ordered Sr₀.₇₅Ca₀.₂₅Pd₂ [R3m, No. 160] by ML-r2SCAN -> Re(ε) at 633 nm -5.9
MgSiO₃ [P3̄m1, No. 164] by ML-r2SCAN+U -> stiffness matrix element C44 89.2 GPa